A fitted model's guesses for possibly hypothetical materials (not calculations).

NaGeTaO5 [No. 15] / ML-DFT-r2SCAN / electronic permittivity by r2SCAN: 3.66
As2Te4O11 [No. 15] / ML-DFT-r2SCAN / electronic permittivity: 4.52